Learned estimates of DFT results for real and hypothetical materials (not simulated directly).

crystal; symmetry; system; theory; remark; result
Zn2Si2AsP3; C2; Al on Zn's site; ML-DFT-HSE06; further charges may be stable; (1+/0) thermodynamic transition level above the valence band edge 1.85 eV
Ga3ZnHf4; Imm2; -; ML-DFT-r2SCAN; -; K0 130 GPa
Ga15Co2Sb32IrRu14; P4/nmm; -; ML-r2SCAN+rVV10; -; ΔEf -0.18 eV atom⁻¹
largely disordered Al3Ni on an amorphous ZrO2 substrate; -; -; ML-DFT-r2SCAN; "a learned potential made the glass; this method failed a lab check"; gate electrode EWF 3.59 eV
(1 1 0)-oriented VF4 surface; Pnnm; from the bulk band edges; ML-DFT-HSE06; -; ionisation energy 10.28 eV
InRhNd; P-62m; -; ML-DFT-r2SCAN; -; ΔEf -0.80 eV atom⁻¹
BiVO4(11-1) [C2/c] contacted by YH2(110) [Fm-3m]; -; -; ML-r2SCAN+rVV10 with HSE06 band edges; this method failed a lab check; electron Schottky barrier 0.16 eV
barium aluminum oxide glass (Ba0.77Al0.23O1.115); -; -; ML-r2SCAN with HSE06's shift; "a learned potential made the glass; this method failed a lab check"; predicted optical band gap Eg from the Tauc plot 4.02 eV